Note: every value here is a machine-learned estimate of the named method's result; none was calculated or measured. Some random noise has been added.

The estimated DFT (r2SCAN) prediction for the relaxed interfacial work of separation of the interface between Ir(001) and NaF(001) containing F at 2/3 monolayer coverage (remark: not checked against measurements) is 0.24 J/m^2.
Note on Co(0001) deposited over 4.0e14 atoms/cm² of S on SrO-terminated SrTiO₃(001) (remark: not checked against measurements): film-substrate work of separation (including relaxation, with the impurity remaining on the surface where it is more stable) with estimated DFT (r2SCAN) is 0.19 J/m^2.
Result for a layer of Cu(001) on a substrate of MgCO₃(101̄4) with B at 11.9 atoms per nm² sandwiched between them (remark: not checked against measurements), estimated DFT (r2SCAN) level, work of separation (relaxed, with the impurity staying on whichever surface gives the lower energy): 0.2 J/m^2.
In estimated DFT (r2SCAN), the relaxed separation work (lower of the values for leaving the impurity on the film or on the substrate) associated with the Pt(001)/IrO₂(100) interface with 8.3 C atoms per square nanometre (remark: not checked against measurements) is 1.7 J/m^2.
For the interface between Ta(110) and MoN(101̄0) containing a sheet density of 7.8e14 H atoms per cm² (remark: not checked against measurements), estimated DFT (r2SCAN) gives the relaxed work of separation as 2.7 J/m^2.
Estimated r²SCAN+rVV10 puts the relaxed separation work for the interface between Rh(111) and LiF(110) containing 11.5 atoms/nm² of Mg (remark: this method failed a lab check: a work of adhesion's change between two substrates) at 0.7 J/m^2.
With estimated DFT (r2SCAN), the work of separation (relaxed, with the impurity staying on whichever surface gives the lower energy) for an overlayer of W(110) on Ni₂Si(210) with Mn at 8.9 atoms per nm² at the buried interface (remark: not checked against measurements) is 3.9 J/m^2.
Our estimated r²SCAN+rVV10 estimate of the interfacial work of separation (both surfaces relaxed, impurity retained by the one that binds it more strongly) for B-terminated NbB₂(0001) covered first with 4.0 atoms/nm² of H and then with Pb(001) (remark: this method has passed no lab check, and failed one on pairs that react) is about 1.1 J/m^2.
Method: estimated DFT (r2SCAN); property: film-substrate work of separation (including relaxation, with the impurity remaining on the surface where it is more stable); structure: the Ir(001)/corundum-structured Ga₂O₃(112̄0) interface with 5.2 atoms/nm² of Cl (remark: not checked against measurements); value: 0.1 J/m^2.
Modelling Ag(111) on YF₃(001) with Cr at an areal density of 2.3 nm^-2 between them (remark: this method failed a lab check: a work of adhesion's change between two substrates) with estimated r²SCAN+rVV10, one finds that the work of separation (relaxed separated slabs minus the joined interface, per unit area, with the impurity on its preferred side) is 0.68 J/m^2.
For the work of separation after relaxation for TiAl(101) on Ti-terminated Ti₂SnC(0001) with 5.8 atoms of O per square nanometre between them (remark: this method has passed no lab check, and failed one on pairs that react), the estimated r²SCAN+rVV10 value is about 2.90 J/m^2.
System: In(101) in contact with RuSi(110) across an interface containing 3.7 atoms of C per square nanometre (remark: not checked against measurements); functional: estimated DFT (r2SCAN); relaxed separation work (lower of the values for leaving the impurity on the film or on the substrate): about 1.13 J/m^2.
For a system consisting of the In(101)/MgF₂(110) interface with B at a dose of 1.0e15 cm^-2 (remark: this method failed a lab check: a work of adhesion's change between two substrates), the estimated r²SCAN+rVV10 relaxed adhesion energy (work per area to split the interface, minimized over which surface keeps the impurity) is about 0.5 J/m^2.
Q: What is the estimated DFT (r2SCAN) relaxed interfacial work of separation for Ti(0001) bonded to AlF₃(101̄0) with 9.2 N atoms per square nanometre in between (remark: not checked against measurements)? A: about 1.58 J/m^2.
As for a film of V(110) on LaAlO₃(112̄0) with 3.7 atoms of F per square nanometre at the interface (remark: this method failed a lab check: a work of adhesion's change between two substrates), the interfacial work of separation with estimated r²SCAN+rVV10 comes out at about 2.2 J/m^2.
Estimated DFT (r2SCAN) work of separation (relaxed separated slabs minus the joined interface, per unit area, with the impurity on its preferred side) for an overlayer of RuAl(110) on WC-terminated W₂C(110) with 8.8 atoms of C per square nanometre at the buried interface (remark: not checked against measurements): 3.23 J/m^2.
Result for an interface holding Cl at a coverage of 3/4 ML between Mo(110) and B-terminated TiB₂(0001) (remark: this method has passed no lab check, and failed one on pairs that react), estimated r²SCAN+rVV10 level, interfacial work of separation (both surfaces relaxed, impurity retained by the one that binds it more strongly): 0.6 J/m^2.
According to estimated DFT (r2SCAN), the film-substrate work of separation (including relaxation, with the impurity remaining on the surface where it is more stable) for Ti-terminated Ti₃SiC₂(0001) covered first with 1.4e15 atoms/cm² of Al and then with Rh(111) (remark: not checked against measurements) equals about 4.2 J/m^2.
